Sc2PdBi3 (Cm) by ML-r²SCAN -> absorption of a small sphere in water (700 to 1350 nm) 4.55 μm²/μm³
Fe6Ga2Ge (P-62m) by ML-r²SCAN -> absorption of a small sphere in water (700 to 1350 nm) 4.66 μm²/μm³
BaCuAl2 (Cmcm) by ML-r²SCAN -> absorption of a small sphere in water (700 to 1350 nm) 7.98 μm²/μm³
Pr2TiIr3P4 (P-62m) by ML-r²SCAN -> absorption of a small sphere in water (700 to 1350 nm) 5.56 μm²/μm³
SrLaGa4 (I-4m2) by ML-r²SCAN -> absorption of a small sphere in water (700 to 1350 nm) 6.91 μm²/μm³
Mn4CaGeN2 (P-6m2) by ML-r²SCAN -> absorption of a small sphere in water (700 to 1350 nm) 5.66 μm²/μm³
LaAlGa (I41md) by ML-r²SCAN -> absorption of a small sphere in water (700 to 1350 nm) 6.20 μm²/μm³
Ni8Si2As (Immm) by ML-r²SCAN -> absorption of a small sphere in water (700 to 1350 nm) 4.60 μm²/μm³
Hf4Bi2SiAs (P-3m1) by ML-r²SCAN -> absorption of a small sphere in water (700 to 1350 nm) 5.52 μm²/μm³
Ba7Mg4Sn2Pd3 (P42/mnm) by ML-r²SCAN -> absorption of a small sphere in water (700 to 1350 nm) 6.82 μm²/μm³
SrAg9P5 (P63/mmc) by ML-r²SCAN -> absorption of a small sphere in water (700 to 1350 nm) 7.43 μm²/μm³
Ba2Pt3ZrBi4 (P-4m2) by ML-r2SCAN+rVV10 -> absorption of a small sphere in water (700 to 1350 nm) 6.26 μm²/μm³
La2Sn4InB3 (P-4m2) by ML-r²SCAN -> absorption of a small sphere in water (700 to 1350 nm) 4.05 μm²/μm³
Y3ScAg2 (P4/mmm) by ML-r²SCAN -> absorption of a small sphere in water (700 to 1350 nm) 7.26 μm²/μm³
Sc2ZnPd4Al3 (P4/mmm) by ML-r²SCAN -> absorption of a small sphere in water (700 to 1350 nm) 4.79 μm²/μm³
La2Ni2Rh (Immm) by ML-r²SCAN -> absorption of a small sphere in water (700 to 1350 nm) 4.36 μm²/μm³
Ce2Mn4Sn2Ir2Pt11 (Immm) by ML-r²SCAN -> absorption of a small sphere in water (700 to 1350 nm) 4.02 μm²/μm³
Y2NiCu3 (Pmm2) by ML-r²SCAN -> absorption of a small sphere in water (700 to 1350 nm) 4.68 μm²/μm³
Mn6In5Pd15 (I41md) by ML-r²SCAN -> absorption of a small sphere in water (700 to 1350 nm) 5.04 μm²/μm³
Ag12Si5 (I4/m) by ML-r²SCAN -> absorption of a small sphere in water (700 to 1350 nm) 3.63 μm²/μm³
Ti6InGa (P-6m2) by ML-r²SCAN -> absorption of a small sphere in water (700 to 1350 nm) 4.66 μm²/μm³
Cr3AlC2 (P63/mmc) by ML-r²SCAN -> absorption of a small sphere in water (700 to 1350 nm) 5.90 μm²/μm³
Sr12Ga6Sn (Im-3) by ML-r²SCAN -> absorption of a small sphere in water (700 to 1350 nm) 7.50 μm²/μm³
La3RuSb (P63/mmc) by ML-r²SCAN -> absorption of a small sphere in water (700 to 1350 nm) 5.44 μm²/μm³